La2Zn2Al in Cmmm by ML-r²SCAN -> elastic constant (C12) 39 GPa
ScZnCu in P-6m2 by ML-r²SCAN -> reflectance (550 nm) 57 %
Ca3Ti2ZrN6 in C2/m by ML-HSE -> electronic polarisability 25 Å³ per formula unit
Zr4InP2C in Cmm2 by ML-r²SCAN -> density 6.3 g/cm³
Hf4CuSn in P4/mmm by ML-r²SCAN -> reflectance (650 nm) 53 %
Sr2In3Ni2 in P-3 by ML-r²SCAN -> interband ε2 (5 eV) 4.5
Ra4Ta3VCl4O12 (010) surface in P2_12_12_1 by ML-r²SCAN -> tensile surface stress averaged over directions 0.3 N/m
Cd3Te2S in Cc by ML-r2SCAN+rVV10 and r2SCAN -> total infrared intensity 1177 km/mol